Predictions of a model fitted to DFT (not simulated directly)

Crystal & Space group & System & Functional & Remark & Result \\
\hline
alpha-lithium nitride (10$\bar{1}$1) & - & from the bulk band edges & ML-HSE06 hybrid DFT & - & VBM depth below vacuum 2.87 eV \\
triclinic Sc$_4$MgLi$_2$Ge$_2$Si$_6$O$_{24}$ & P$\bar{1}$, no. 2 & - & ML-r2SCAN meta-GGA & - & average electron effective mass 3.9 m_0 \\
MgS$_{0.25}$Se$_{0.625}$Te$_{0.125}$/In$_{0.3125}$Al$_{0.3125}$Ga$_{0.375}$As heterojunction grown on InP(001) & - & - & ML-HSE06 with spin–orbit coupling & this method failed a lab check & valence band offset E$_v$(MgS$_{0.25}$Se$_{0.625}$Te$_{0.125}$) − E$_v$(In$_{0.3125}$Al$_{0.3125}$Ga$_{0.375}$As) -1.35 eV \\
I4/m Ba2CaWO6(112) on Pnma CaSnO3(010) & - & - & ML-r2SCAN+rVV10 with HSE06 band edges & - & valence band offset E$_v$(Ba$_2$CaWO$_6$) − E$_v$(CaSnO$_3$) 0.18 eV \\
melt-quenched amorphous Al-Nb-O (cation ratio Al:Nb = 72:28) & - & - & ML-r2SCAN+rVV10 & a learned potential made the glass & E 134 GPa \\
tetragonal K$_2$NaLa$_2$As$_3$O$_{12}$ & I4$_1$/acd, no. 142 & - & ML-r2SCAN meta-GGA & - & electronic dielectric permittivity ε$_{el}$ (r2SCAN meta-GGA) 3.07 \\
TeS4O14 & P21/c & (001) surface & ML-r2SCAN+rVV10 & - & VBM depth below vacuum 9.23 eV \\
triclinic calcium triflate & P$\bar{1}$, no. 2 & - & ML-r2SCAN+rVV10 & - & E$_f$ -1.88 eV atom⁻¹ \\
melt-quenched amorphous W-B-O (cation ratio W:B = 71:29) & - & - & ML-r2SCAN meta-GGA & a learned potential made the glass & static relative permittivity ε$_r$ 9.4 \\
Ge$_{0.90625}$Si$_{0.09375}$/Al$_{0.5625}$Ga$_{0.4375}$As$_{0.4375}$Sb$_{0.5625}$ heterojunction grown on GaAs(001) & - & - & ML-HSE06 with spin–orbit coupling & this method failed a lab check & conduction band offset E$_c$(Al$_{0.5625}$Ga$_{0.4375}$As$_{0.4375}$Sb$_{0.5625}$) − E$_c$(Si$_{0.09375}$Ge$_{0.90625}$) 0.10 eV \\
CaCN$_2$(01$\bar{1}$2) on a cubic TaN(100) substrate & - & - & ML-r2SCAN+rVV10 & this method failed a lab check & work of separation W$_{sep}$ 1.06 J/m2 \\
NbS$_2$/ML MoSe$_2$ contact & - & - & ML-r2SCAN+rVV10 with HSE06 band edges & this method failed a lab check & Φ$_{Bn}$ 1.76 eV \\
AlAs/Ge$_{0.875}$Si$_{0.125}$ heterojunction grown on GaAs(001) & - & - & ML-HSE06 with spin–orbit coupling & this method failed a lab check & conduction band offset E$_c$(Si$_{0.125}$Ge$_{0.875}$) − E$_c$(AlAs) 0.04 eV \\
LaGaO3 & Imma & - & ML-r2SCAN meta-GGA & - & lattice contribution to the thermal conductivity at 300 K (directional average, single isotope per element, r2SCAN + BTE) 4.5 W/mK \\
monoclinic Au$_2$CuRbS$_2$ & C2/m, no. 12 & for T = 300 K & ML-r2SCAN meta-GGA & - & lattice thermal conductivity without isotope scattering 0.80 W/mK \\
monoclinic CsBSe$_3$ & P2$_1$/c, no. 14 & - & ML-r2SCAN meta-GGA & - & m$_h$ 1.63 m_0 \\
triclinic Cu$_{23}$BaO$_{24}$ & P$\bar{1}$, no. 2 & - & ML-r2SCAN+U & - & E$_f$ -0.89 eV atom⁻¹ \\
Cs2AgVS4 & Fddd & - & ML-DD-RSH-CAM with spin-orbit coupling & - & estimated band gap 3.54 eV \\
melt-quenched amorphous (Zr$_{0.75}$Ti$_{0.25}$)O$_2$ & - & - & ML-r2SCAN+rVV10 & a learned potential made the glass & formation energy per atom (E$_{form}$) -3.59 eV atom⁻¹ \\
rhombohedral Mn$_2$MgO$_5$ & R$\bar{3}$m, no. 166 & - & ML-r2SCAN+U & - & estimated band gap 2.20 eV \\
monoclinic H$_{31}$C$_{22}$BrO$_3$ & P2/c, no. 13 & - & ML-r2SCAN+rVV10 & - & E$_f$ -0.18 eV atom⁻¹ \\
hexagonal In$_3$Ta$_2$B (20$\bar{2}$1) & P6$_3$/mmc, no. 194 & - & ML-BEEF-vdW, on RPBE's structures & - & H adsorption energy (BEEF-vdW) -0.45 eV \\
tetragonal NbBa$_9$Ge$_{11}$ & P4/mbm, no. 127 & - & ML-r2SCAN meta-GGA & - & E$_f$ -0.64 eV atom⁻¹ \\
SnIr2 & P-3m1 & - & ML-r2SCAN, quasi-harmonic to first order & - & direction-averaged linear expansion coefficient α$_L$(300 K) computed with the r2SCAN functional 8.5 ppm/°C \\
monoclinic AlMn$_6$CaGe$_5$ & Cm, no. 8 & - & ML-r2SCAN meta-GGA & - & G 59 GPa \\
P63/mmc Ti2InN(0001) on P21/c Bi2O3(10-1) & - & - & ML-r2SCAN+rVV10 & this method failed a lab check & work of separation W$_{sep}$ 4.32 J/m2 \\
Ca6CdGa15Ag2 & Pm & (001) surface & ML-r2SCAN meta-GGA & - & work function 3.52 eV \\
monoclinic Mo$_3$Ni$_{19}$CoTa$_3$Mg (110) & C2/c, no. 15 & - & ML-r2SCAN meta-GGA & - & ΔE_S* (r2SCAN) -2.80 eV \\
TaN(11$\bar{2}$0) (P$\bar{6}$2m) on a hexagonal AlAs(0001)A substrate & - & - & ML-r2SCAN+rVV10 with HSE06 band edges & this method failed a lab check & Φ$_{Bn}$ 1.35 eV \\
orthorhombic Mo$_2$Bi$_3$Nb$_2$Rb$_3$O$_{17}$ & I2$_1$2$_1$2$_1$, no. 24 & - & ML-r2SCAN meta-GGA & - & estimated band gap 3.15 eV \\
Se3HfSb5 & P63/mcm & - & ML-r2SCAN+rVV10 & without LO-TO splitting & highest phonon wavenumber at q = 0 (without LO–TO splitting) 213 1/cm \\
Bi4FeS7 & C2/m & (20-1) surface & ML-r2SCAN meta-GGA & - & surface energy σ 0.26 J/m2 \\